## NiV5 (Cmmm), neutral nickel vacancy (Vac_Ni), μ_Ni at the Ni-rich limit
ML-r2SCAN results
unrelaxed formation energy: 2.84 eV

## AlHg2CsSe4 (I-4), neutral aluminum vacancy (VAl), μ_Al at the Al-rich limit
ML-r²SCAN+rVV10 results
unrelaxed formation energy: 5.7 eV

## In3GaZr5 (P63/mcm), neutral zirconium vacancy (VZr), μ_Zr at the Zr-rich limit
ML-r2SCAN results
unrelaxed formation energy: 2.51 eV

## HfRb2Cs2O4 (P-1), neutral cesium vacancy (VCs), μ_Cs at the Cs-rich limit
ML-r2SCAN results
unrelaxed formation energy: 3.85 eV

## RhPt3RuTiO10 (C2/m), neutral titanium vacancy (VTi), μ_Ti at the Ti-rich limit
ML-r2SCAN results
unrelaxed formation energy: 10.0 eV

## NiZn (Pnma), neutral Zn vacancy, Zn-rich
ML-r2SCAN results
unrelaxed formation energy: 1.77 eV

## SnSrSe3 (Pnma), neutral selenium vacancy (VSe), μ_Se at the Se-rich limit
ML-r2SCAN results
unrelaxed formation energy: 2.24 eV

## TaPd3 (I4/mmm), neutral Pd vacancy, Pd-rich
ML-r2SCAN results
unrelaxed formation energy: 2.14 eV

## Mn6ZrZn2 (P6/mmm), neutral zinc vacancy (VZn), μ_Zn at the Zn-rich limit
ML-r2SCAN results
unrelaxed formation energy: 1.77 eV

## La4GeAs2Se (P2/m), neutral arsenic vacancy (VAs), μ_As at the As-rich limit
ML-r²SCAN+rVV10 results
unrelaxed formation energy: 3.92 eV

## Sr5La4GdMg8NO19 (P-1), neutral O vacancy, O-rich
ML-r2SCAN results
unrelaxed formation energy: 6.9 eV

## AlAgPd2 (I4/mmm), neutral silver vacancy (VAg), μ_Ag at the Ag-rich limit
ML-r2SCAN results
unrelaxed formation energy: 1.02 eV